a Be$_{0.6}$Zr$_{0.4}$O$_{1.4}$/SiGe$_3$ stack was studied in ML-r2SCAN with hybrid band edges (remark: a learned potential made the glass; this method failed a lab check), where its electron injection barrier equals 2.47 eV.